ML estimates for materials that may not exist (not first-principles results).

Ta (Im-3m), dilute Bi solute by ML-r2SCAN → solution energy referenced to the solute's elemental chemical potential 0.7 eV
fcc Ag, Cu as a dilute alloying solute by ML-r2SCAN → solution energy referenced to the solute's elemental chemical potential 0.4 eV